ML-r2SCAN+U predicts that AgNiLaF₆ (space group P3̄1c, #163) (remark: without LO-TO splitting) has an ω_max(Γ) of 467 cm⁻¹.
ML-r2SCAN gives SrAu₂Al₃ (space group C2/m, #12) an ωp of 4.40 eV.
an ML model of the study of adsorption in HSE06+D4 (starting from r2SCAN's structures) gives a (201)-oriented Al₂Se₃ surface (space group C2/m, #12) a hydrogen adsorption energy E_ads at the HSE06-D4 level of 1.25 eV.
ML-r2SCAN predicts that crystalline AgCu/HfSiO₄ (remark: a learned potential made the glass; this method failed a lab check) has an EWF of 4.37 eV.
ML-r2SCAN with HSE06 band edges predicts that the Mo/H-terminated diamond(001) contact (remark: this method failed a lab check) has an Ec − EF at the interface of 4.57 eV.
ML-r2SCAN+rVV10 predicts that amorphous Ga₂₅H₁₉Zr₅₆ (2.221 g/cc) (remark: a learned potential made the glass) has a Young's modulus of 99 GPa.
an ML model of a dielectric-dependent hybrid + spin-orbit coupling predicts that the β-(AlₓGa₁₋ₓ)₂O₃ (x = 0.375)/β-AlGaO₃ heterojunction, coherently strained to (010)-oriented β-Ga₂O₃ (remark: this method failed a lab check) has a conduction band offset (β-AlGaO₃ relative to β-Al₀.₇₅Ga₁.₂₅O₃) of 0.31 eV.
ML-r2SCAN predicts that Mg₃Fe/Al₂O₃ (remark: a learned potential made the glass) has an unrelaxed W_sep of 1.51 J m-2.
an ML model of the study of adsorption in HSE06 (starting from r2SCAN+rVV10's structures) gives a (100)-oriented GeTe surface (space group Pnma, #62) a DFT-HSE06 adsorption energy of atomic oxygen of 1.74 eV.
ML-r2SCAN gives Ba₂InVO₆ (space group Fm3̄m, #225) a predicted bandgap of 2.01 eV.
ML-r2SCAN+rVV10 with HSE06 band edges predicts that monoclinic Al₂O₃(100) with a Rh₂O₃(100) overlayer has a valence band offset (Rh₂O₃ relative to Al₂O₃) of 2.07 eV.
ML-HSE06 predicts that Ba2DySiSbO8 (space group Fm-3m) (remark: 4f levels left out) has a predicted bandgap of 4.66 eV.
ML-PBEsol gives AgYTa₂O₇ (space group Imma, #74) a formation enthalpy of -2.75 eV/atom.
ML-r2SCAN gives crystalline Ta₃TiN₄/Al₂O₃, interfacial oxygen 2 nm⁻² (remark: a learned potential made the glass) an unrelaxed W_sep of 2.22 J m-2.
ML-r2SCAN gives Ca₂YTaO₆ (space group Pn3̄, #201) a hole effective mass mp* of 3.9 m_e.
ML-HSE06 predicts that LaMn₂SiN (space group Cmcm, #63) has a predicted bandgap of 0.00 eV.